At the ML-r2SCAN meta-GGA level, monoclinic Mn<sub>3</sub>Nb<sub>4</sub>Fe<sub>15</sub>Si<sub>7</sub>Ni (space group Pm, No. 6) shows a maximum Drude plasma frequency of 2.32 eV.
According to ML-r2SCAN meta-GGA, orthorhombic La<sub>2</sub>Rh<sub>3</sub>Al<sub>5</sub> intermetallic (space group Pmc2<sub>1</sub>, No. 26) has a maximum Drude plasma frequency of 3.29 eV.
At the ML-r2SCAN meta-GGA level, orthorhombic lanthanum indium germanide (La<sub>2</sub>In<sub>2</sub>Ge) (space group Cmcm, No. 63) shows a maximum Drude plasma frequency of 3.63 eV.
According to ML-r2SCAN meta-GGA, orthorhombic Ca<sub>2</sub>Au<sub>3</sub>Cl<sub>4</sub>As<sub>2</sub> (space group Cmmm, No. 65) has a maximum Drude plasma frequency of 4.07 eV.
At the ML-r2SCAN meta-GGA level, orthorhombic AlGaIr<sub>3</sub>Pt intermetallic (space group Cmmm, No. 65) shows a maximum Drude plasma frequency of 5.72 eV.
According to ML-r2SCAN meta-GGA, monoclinic Hf<sub>3</sub>Si<sub>2</sub>Pd<sub>3</sub>Ru<sub>3</sub>Rh<sub>5</sub> (space group C2/m, No. 12) has a maximum Drude plasma frequency of 3.60 eV.
According to ML-r2SCAN+rVV10, rhombohedral NbSSe (space group R3m, No. 160) has a maximum Drude plasma frequency of 1.96 eV.
At the ML-r2SCAN meta-GGA level, CaBaAl (space group P63/mmc) shows a maximum Drude plasma frequency of 2.61 eV.
At the ML-r2SCAN meta-GGA level, YCuAl3 (space group I4mm) shows a maximum Drude plasma frequency of 4.76 eV.
According to ML-r2SCAN meta-GGA, hexagonal La<sub>2</sub>S<sub>2</sub>GeV (space group P-6m2, No. 187) has a maximum Drude plasma frequency of 2.26 eV.
At the ML-r2SCAN meta-GGA level, tetragonal Rh<sub>5</sub>Pt<sub>4</sub> intermetallic (space group I4/mmm, No. 139) shows a maximum Drude plasma frequency of 7.37 eV.
At the ML-r2SCAN meta-GGA level, tetragonal V<sub>14</sub>MoRu intermetallic (space group P4/mmm, No. 123) shows a maximum Drude plasma frequency of 6.42 eV.
According to ML-r2SCAN meta-GGA, BaOsSi (space group P4/nmm) has a maximum Drude plasma frequency of 2.23 eV.
According to ML-r2SCAN meta-GGA, orthorhombic Sr<sub>2</sub>Rh<sub>4</sub>Mg<sub>3</sub> intermetallic (space group Cmce, No. 64) has a maximum Drude plasma frequency of 2.81 eV.
At the ML-r2SCAN meta-GGA level, trigonal barium gallium platinum silicide (BaGaPt<sub>2</sub>Si<sub>2</sub>) (space group P-3m1, No. 164) shows a maximum Drude plasma frequency of 6.89 eV.
At the ML-r2SCAN meta-GGA level, Y5Ga5CoMo2Au (space group Pmm2) shows a maximum Drude plasma frequency of 2.56 eV.
At the ML-r2SCAN meta-GGA level, hexagonal SrNi<sub>2</sub>Ir<sub>3</sub> intermetallic (space group P6/mmm, No. 191) shows a maximum Drude plasma frequency of 4.79 eV.
According to ML-r2SCAN meta-GGA, orthorhombic BaPdGa<sub>3</sub> intermetallic (space group Cmcm, No. 63) has a maximum Drude plasma frequency of 4.08 eV.
At the ML-r2SCAN meta-GGA level, Sr8In3As8 (space group C2/m) shows a maximum Drude plasma frequency of 1.65 eV.
According to ML-r2SCAN meta-GGA, monoclinic strontium niobium carbide (SrNb<sub>15</sub>C<sub>8</sub>) (space group Cm, No. 8) has a maximum Drude plasma frequency of 2.64 eV.
According to ML-r2SCAN meta-GGA, triclinic NaNb<sub>18</sub>BiSeO<sub>9</sub> (space group P1, No. 1) has a maximum Drude plasma frequency of 2.42 eV.
According to ML-r2SCAN meta-GGA, tetragonal SrMg<sub>2</sub>SGe (space group I4mm, No. 107) has a maximum Drude plasma frequency of 1.45 eV.
According to ML-r2SCAN meta-GGA, orthorhombic LiCa<sub>2</sub>Zn<sub>3</sub>SiPd<sub>3</sub> (space group Pmm2, No. 25) has a maximum Drude plasma frequency of 5.31 eV.
According to ML-r2SCAN meta-GGA, Sr4Pt3Ag (space group Pmm2) has a maximum Drude plasma frequency of 3.78 eV.
At the ML-r2SCAN meta-GGA level, tetragonal Cu<sub>5</sub>Si<sub>8</sub>Ge<sub>12</sub>Pd<sub>15</sub> (space group I-42m, No. 121) shows a maximum Drude plasma frequency of 4.48 eV.
According to ML-r2SCAN meta-GGA, monoclinic titanium niobium aluminum nitride (Ti<sub>4</sub>Nb<sub>2</sub>Al<sub>3</sub>N<sub>3</sub>) (space group C2/c, No. 15) has a maximum Drude plasma frequency of 3.32 eV.
At the ML-r2SCAN+rVV10 level, monoclinic strontium scandium copper sulfide (Sr<sub>2</sub>Sc<sub>3</sub>CuS<sub>4</sub>) (space group Cc, No. 9) shows a maximum Drude plasma frequency of 2.13 eV.
At the ML-r2SCAN+U level, monoclinic indium aluminum oxide (InAlO<sub>2</sub>) (space group C2/m, No. 12) shows a maximum Drude plasma frequency of 1.58 eV.
At the ML-r2SCAN meta-GGA level, orthorhombic barium iron phosphide (BaFeP) (space group Cmce, No. 64) shows a maximum Drude plasma frequency of 1.38 eV.
At the ML-r2SCAN meta-GGA level, tetragonal NbAu<sub>5</sub>Zn<sub>4</sub> intermetallic (space group P4/mmm, No. 123) shows a maximum Drude plasma frequency of 7.46 eV.
According to ML-r2SCAN meta-GGA, LiFe2P2 (space group I4/mmm) has a maximum Drude plasma frequency of 2.66 eV.
According to ML-r2SCAN meta-GGA, rhombohedral SrPd<sub>6</sub>V<sub>12</sub> intermetallic (space group R-3m, No. 166) has a maximum Drude plasma frequency of 2.04 eV.